A fitted model's guesses (not first-principles results).

ML-r²SCAN run on Hf2CuAl (P4/mmm), (102) surface finished: electron work function = 4.21 eV
ML-HSE06 + SOC run on HgxCd1−xTe (x = 0.375)/MgTe on CdTe(001) (remark: this method failed a lab check) finished: ΔEc (second layer relative to the first layer) = 1.49 eV
ML-r2SCAN+rVV10 run on trigonal AlSn3Sb3 (P3m1, trigonal) finished: enthalpy of formation = -0.02 eV atom⁻¹
ML-r2SCAN with HSE06 band edges run on orthorhombic Er2HfS5 (Pnma, orthorhombic), Nb-on-Hf substitution (Nb_{Hf}) (remark: further charges may be stable; 4f levels left out) finished: donor level (0/+) above Ev = 1.27 eV
ML-r2SCAN+U and HSE06 run on orthorhombic TiOI2 (Cmc2_1, orthorhombic) finished: ε∞ = 5.87
ML-r2SCAN+rVV10 run on Fm-3m NaF(100) on P-3m1 Ti2O(10-10) (remark: this method failed a lab check) finished: ideal work of separation = 1.13 J/m^2
ML-r2SCAN with HSE06's shift run on amorphous Se49Na35P9Ba7 oxide (remark: a learned potential made the glass; this method failed a lab check) finished: estimated E_Tauc = 4.69 eV
ML-r2SCAN+rVV10 run on Be2AlNbN4 (I-42m) finished: enthalpy of formation = -1.24 eV atom⁻¹